Machine-learning estimates for materials that may not exist (not simulated directly):

Calculations on Ba2YUO6 (I4/m) with ML-r2SCAN+U shifted to the HSE06 gap yield an onset of direct absorption at 1 per μm of 5.62 eV.
With ML-r2SCAN+rVV10 shifted to the HSE06 gap, we obtain for C26H22CuP8O12 (P-1) an onset of direct absorption at 1 per μm of 3.91 eV.